Na3YGa3Br6Cl9 shows an ML-estimated bandgap of around 4.57 eV. SrSn0.4Ti0.6O3 shows an ML-estimated bandgap of around 3.22 eV.